Q: What does ML-r²SCAN+rVV10 give for Mn4Cl2OF4 (C2) (evaluated at temperature T = 300 K)?
A: The heat-capacity-weighted phonon–phonon linewidth in per cent of frequency is 4.79.

Task: estimate the ML-r2SCAN result for ErRbO2 (R-3m) (evaluated at temperature T = 300 K).
Answer: heat-capacity-weighted phonon–phonon linewidth in per cent of frequency 1.80

Q: What does ML-r²SCAN+rVV10 give for MnCdRb2Te3S (Cm) (evaluated at temperature T = 300 K)?
A: The heat-capacity-weighted phonon–phonon linewidth in per cent of frequency is 4.35.

Task: estimate the ML-r²SCAN+rVV10 result for ZnK4SbAs5 (P21/c) (evaluated at temperature T = 300 K).
Answer: heat-capacity-weighted phonon–phonon linewidth in per cent of frequency 2.95

Q: What does ML-r²SCAN+U give for W3MnLi4O12 (P2) (evaluated at temperature T = 300 K)?
A: The heat-capacity-weighted phonon–phonon linewidth in per cent of frequency is 3.06.

Q: What does ML-r2SCAN give for CrEu2O6 (C2/c) (evaluated at temperature T = 300 K)?
A: The heat-capacity-weighted phonon–phonon linewidth in per cent of frequency is 3.06.

Task: estimate the ML-r2SCAN result for C17H16N4 (Pc) (at 300 K).
Answer: heat-capacity-weighted phonon–phonon linewidth in per cent of frequency 4.23

Task: estimate the ML-r2SCAN result for Sn2NiF6 (P21/c) (evaluated at temperature T = 300 K).
Answer: heat-capacity-weighted phonon–phonon linewidth in per cent of frequency 5.67

Task: estimate the ML-r²SCAN+rVV10 result for InLaBa2Te4 (P3) (evaluated at temperature T = 300 K).
Answer: heat-capacity-weighted phonon–phonon linewidth in per cent of frequency 2.35

Task: estimate the ML-r²SCAN+rVV10 result for RbSiTe (Cmcm) (at 300 K).
Answer: heat-capacity-weighted phonon–phonon linewidth in per cent of frequency 3.42

Q: What does ML-r²SCAN+U give for MoMnBi2O6 (C2/c) (evaluated at temperature T = 300 K)?
A: The heat-capacity-weighted phonon–phonon linewidth in per cent of frequency is 5.22.

Task: estimate the ML-r2SCAN result for Ca2BN2I (P21/m) (at 300 K).
Answer: heat-capacity-weighted phonon–phonon linewidth in per cent of frequency 2.13

Task: estimate the ML-r2SCAN result for SF7B (P213) (evaluated at temperature T = 300 K).
Answer: heat-capacity-weighted phonon–phonon linewidth in per cent of frequency 7.90

Task: estimate the ML-r2SCAN result for Ca2SiSnTe2O12 (P-1) (evaluated at temperature T = 300 K).
Answer: heat-capacity-weighted phonon–phonon linewidth in per cent of frequency 1.74

Q: What does ML-r2SCAN give for Ca2KIO6 (Fm-3m) (evaluated at temperature T = 300 K)?
A: The heat-capacity-weighted phonon–phonon linewidth in per cent of frequency is 4.09.

Q: What does ML-r2SCAN give for SrAl2GeN4 (Pmn21) (at 300 K)?
A: The heat-capacity-weighted phonon–phonon linewidth in per cent of frequency is 0.76.

Q: What does ML-r2SCAN give for In2CaBaSi2N6 (P1) (evaluated at temperature T = 300 K)?
A: The heat-capacity-weighted phonon–phonon linewidth in per cent of frequency is 1.65.

Task: estimate the ML-r²SCAN+U result for GaFeNa2O4 (P-3m1) (evaluated at temperature T = 300 K).
Answer: heat-capacity-weighted phonon–phonon linewidth in per cent of frequency 2.20

Task: estimate the ML-r²SCAN+rVV10 result for In2Al2Ge3Sb4P4 (P-4m2) (evaluated at temperature T = 300 K).
Answer: heat-capacity-weighted phonon–phonon linewidth in per cent of frequency 0.53

Task: estimate the ML-r2SCAN result for GaInZn3N4 (Pnma) (evaluated at temperature T = 300 K).
Answer: heat-capacity-weighted phonon–phonon linewidth in per cent of frequency 1.80

Q: What does ML-r²SCAN+rVV10 give for Mg3Tm4Si3S9 (R-3m) (evaluated at temperature T = 300 K)?
A: The heat-capacity-weighted phonon–phonon linewidth in per cent of frequency is 1.53.

Task: estimate the ML-r²SCAN+rVV10 result for AlInCdTe2Se2 (P1) (evaluated at temperature T = 300 K).
Answer: heat-capacity-weighted phonon–phonon linewidth in per cent of frequency 1.26

Task: estimate the ML-r2SCAN result for TaScNa2P2O9 (P63/mmc) (evaluated at temperature T = 300 K).
Answer: heat-capacity-weighted phonon–phonon linewidth in per cent of frequency 6.04

Task: estimate the ML-r²SCAN+U result for W2AlMnO8 (Pc) (evaluated at temperature T = 300 K).
Answer: heat-capacity-weighted phonon–phonon linewidth in per cent of frequency 1.80

Q: What does ML-r²SCAN+rVV10 give for KGaTe2 (I4/mcm) (at 300 K)?
A: The heat-capacity-weighted phonon–phonon linewidth in per cent of frequency is 2.22.

Q: What does ML-r2SCAN give for NbSi2NiGe3 (P21) (at 300 K)?
A: The heat-capacity-weighted phonon–phonon linewidth in per cent of frequency is 1.07.

Task: estimate the ML-r2SCAN result for Al2NaKF8 (P-62m) (evaluated at temperature T = 300 K).
Answer: heat-capacity-weighted phonon–phonon linewidth in per cent of frequency 4.59

Q: What does ML-r²SCAN+rVV10 give for PaPb2Cs3S6 (P31c) (evaluated at temperature T = 300 K)?
A: The heat-capacity-weighted phonon–phonon linewidth in per cent of frequency is 4.98.

Q: What does ML-r²SCAN+U give for PtMnSr2O6 (I4/m) (evaluated at temperature T = 300 K)?
A: The heat-capacity-weighted phonon–phonon linewidth in per cent of frequency is 4.31.

Q: What does ML-r²SCAN+U give for ZnTiMoO6 (P42nm) (at 300 K)?
A: The heat-capacity-weighted phonon–phonon linewidth in per cent of frequency is 6.50.

Q: What does ML-r2SCAN give for SiSe (Cmc21) (evaluated at temperature T = 300 K)?
A: The heat-capacity-weighted phonon–phonon linewidth in per cent of frequency is 1.31.

Q: What does ML-r²SCAN+rVV10 give for Be2BaP2 (I4/mmm) (evaluated at temperature T = 300 K)?
A: The heat-capacity-weighted phonon–phonon linewidth in per cent of frequency is 1.23.